Surrogate-model predictions

Fm-3m CdF2(110) on Pnma LaGaO3(100) | ML-r2SCAN+rVV10 | work per unit area to separate the interface into two free surfaces 1.66 J/m2
I4/mmm In(001) on Pm-3m TiRu(100) | ML-r2SCAN+rVV10 | work per unit area to separate the interface into two free surfaces 3.13 J/m2
K(100) grown on Ta₂Te₃(20-1) | ML-r2SCAN+rVV10 | work per unit area to separate the interface into two free surfaces 0.8 J/m2
P63/mmc Mo2GaC(0001) on P63/mmc K3Sb(10-10) | ML-r2SCAN+rVV10 (remark: this method failed a lab check: work of separation) | work per unit area to separate the interface into two free surfaces 1.24 J/m2
NbP(001) grown on CdCl₂(0001) | ML-r2SCAN+rVV10 (remark: this method failed a lab check: work of separation) | work per unit area to separate the interface into two free surfaces 1.65 J/m2
Pmmn Cu3Sn(100) on C2/m NbSb2(20-1) | ML-r2SCAN+rVV10 | work per unit area to separate the interface into two free surfaces 1.64 J/m2
InTe(110) grown on TaTe₂(20-1) | ML-r2SCAN+rVV10 | work per unit area to separate the interface into two free surfaces 0.42 J/m2
TaAs₂(20-1) grown on Ni₃Ge(100) | ML-r2SCAN+rVV10 | work per unit area to separate the interface into two free surfaces 3.79 J/m2
ZnGa₂O₄(110) grown on NaHF₂(01-12) | ML-r2SCAN+rVV10 | work per unit area to separate the interface into two free surfaces 0.98 J/m2
IrO₂(100) grown on NdAlO₃(11-20) | ML-r2SCAN+rVV10 (remark: this method failed a lab check: work of separation) | work per unit area to separate the interface into two free surfaces 3.01 J/m2
LiF(100) grown on VFeSb(110) | ML-r2SCAN+rVV10 | work per unit area to separate the interface into two free surfaces 0.37 J/m2
HfGe₂(001) grown on DyH₂(111) | ML-r2SCAN+rVV10 | work per unit area to separate the interface into two free surfaces 1.72 J/m2
Ta₃S₂(010) grown on ThTe(110) | ML-r2SCAN+rVV10 | work per unit area to separate the interface into two free surfaces 1.29 J/m2
BaNb₇O₉(001) grown on LaCuOSe(100) | ML-r2SCAN+rVV10 (remark: this method failed a lab check: work of separation) | work per unit area to separate the interface into two free surfaces 1.38 J/m2
ZrH₂(112) grown on tetragonal BaTiO₃(110) | ML-r2SCAN+rVV10 (remark: this method failed a lab check: work of separation) | work per unit area to separate the interface into two free surfaces 1.92 J/m2
InAs(110) grown on SrO(100) | ML-r2SCAN+rVV10 | work per unit area to separate the interface into two free surfaces 0.5 J/m2
SrSe(100) grown on BaSiO₃(001) | ML-r2SCAN+rVV10 | work per unit area to separate the interface into two free surfaces 0.85 J/m2
ScSe(100) grown on Ti(0001) | ML-r2SCAN+rVV10 | work per unit area to separate the interface into two free surfaces 2.27 J/m2
Fm-3m CaTe(100) on Pm-3m RbCaF3(100) | ML-r2SCAN+rVV10 | work per unit area to separate the interface into two free surfaces 0.76 J/m2
Ni₂Si(100) grown on trigonal SiO₂(10-11) | ML-r2SCAN+rVV10 (remark: this method failed a lab check: work of separation) | work per unit area to separate the interface into two free surfaces 1.98 J/m2
Ni₃Se₂(01-12) grown on Cu₂SiS₃(010) | ML-r2SCAN+rVV10 (remark: this method failed a lab check: work of separation) | work per unit area to separate the interface into two free surfaces 0.28 J/m2
PaIr₃(100) grown on SrNb₄O₆(001) | ML-r2SCAN+rVV10 | work per unit area to separate the interface into two free surfaces 2.72 J/m2
Ti₂GaN(10-11) grown on Ir(111) | ML-r2SCAN+rVV10 | work per unit area to separate the interface into two free surfaces 4.35 J/m2
Nb₃B₄(001) grown on AuSn₄(010) | ML-r2SCAN+rVV10 | work per unit area to separate the interface into two free surfaces 2.56 J/m2
ScSb(100) grown on YbPd(111) | ML-r2SCAN+rVV10 | work per unit area to separate the interface into two free surfaces 1.96 J/m2
LaMg(100) grown on CuAl(001) | ML-r2SCAN+rVV10 | work per unit area to separate the interface into two free surfaces 2.73 J/m2
Au(110) grown on Ni₂Ge(100) | ML-r2SCAN+rVV10 | work per unit area to separate the interface into two free surfaces 2.32 J/m2
Pm-3m CoAl(100) on R-3m B13C2(0001) | ML-r2SCAN+rVV10 | work per unit area to separate the interface into two free surfaces 5.15 J/m2
Fm-3m PtSn2(111) on P41212 TeO2(100) | ML-r2SCAN+rVV10 (remark: this method failed a lab check: work of separation) | work per unit area to separate the interface into two free surfaces 0.7 J/m2
Fd-3m PrMg2(111) on P-3m1 ZrTe2(0001) | ML-r2SCAN+rVV10 | work per unit area to separate the interface into two free surfaces 1.48 J/m2
P63/mmc Ti2AlC(0001) on P42/mnm IrO2(101) | ML-r2SCAN+rVV10 | work per unit area to separate the interface into two free surfaces 6.42 J/m2
Zr₂Se(010) grown on LiPb(10-11) | ML-r2SCAN+rVV10 | work per unit area to separate the interface into two free surfaces 1.69 J/m2